Output of a DFT surrogate for materials that may not exist (not first-principles results)

orthorhombic K6SeS2(001) surface [Immm] / ML-DFT (r2SCAN) / surface energy γ: 0.26 J/m²
triclinic C12Bi4N12F31I(101) surface [P1] / ML-r2SCAN+rVV10 / surface energy γ: 0.16 J/m²
tetragonal CaCs2Cl4(101) surface [I4/mmm] / ML-r2SCAN+rVV10 / surface energy γ: 0.28 J/m²
triclinic Sr2Tm2B4O11(010) surface [P-1] / ML-DFT (r2SCAN) / surface energy γ: 0.83 J/m²
orthorhombic TaMgO4(010) surface [Cmm2] / ML-DFT (r2SCAN) / surface energy γ: 0.74 J/m²
cubic InPS(201) surface [P2_13] / ML-DFT (r2SCAN) / surface energy γ: 0.39 J/m²
tetragonal Cu2AsF(110) surface [P4_122] / ML-r2SCAN+rVV10 / surface energy γ: 0.54 J/m²
triclinic V2Ge2S8(SH)2·H2S(110) surface [P-1] / ML-r2SCAN+U+rVV10 / surface energy γ: 0.20 J/m²
tetragonal Al2BeGeAs4(110) surface [I-42m] / ML-r2SCAN+rVV10 / surface energy γ: 1.01 J/m²
monoclinic Sc2CuCsS4(010) surface [P2/m] / ML-r2SCAN+rVV10 / surface energy γ: 0.55 J/m²
orthorhombic Hf3CuYPb(100) surface [Cmcm] / ML-DFT (r2SCAN) / surface energy γ: 1.44 J/m²
RuSn6Al [P4/mmm], (111) surface / ML-DFT (r2SCAN) / surface energy γ: 0.55 J/m²
tetragonal AlIn2AuPd2Ti3Li2(100) surface [I-4m2] / ML-DFT (r2SCAN) / surface energy γ: 1.67 J/m²
tetragonal YAsS4(213) surface [I4_1/acd] / ML-DFT (r2SCAN) / surface energy γ: 0.32 J/m²
rhombohedral Bi2Nb3Ti3(10-14) surface [R32] / ML-DFT (r2SCAN) / surface energy γ: 1.52 J/m²
monoclinic HfPo3(001) surface [P2_1/m] / ML-r2SCAN+rVV10 / surface energy γ: 0.20 J/m²